Estimated by a model fitted to DFT

crystal; theory; remark; result
Zn (0001) bonded to Ta-terminated Ta2B (001) (CuAl2 type); surrogate r2SCAN+rVV10; this method has passed no lab check, and failed one on pairs that react; reversible work per unit area to separate the interface into two free surfaces 3.12 J/m²
P4/nmm PbBrF(001) on Fm-3m TbN(100); surrogate r2SCAN+rVV10; -; work per unit area to separate the interface into two free surfaces 0.38 J/m²
hexagonal NbN (10-10) on top of rhombohedral RbTbS2 (10-14); surrogate r2SCAN+rVV10; this method failed a lab check: work of separation; work per unit area to separate the interface into two free surfaces 0.69 J/m²
orthorhombic SrSn (010) on top of monoclinic Nb2Se3 (10-1); surrogate r2SCAN+rVV10; -; work per unit area to separate the interface into two free surfaces 0.96 J/m²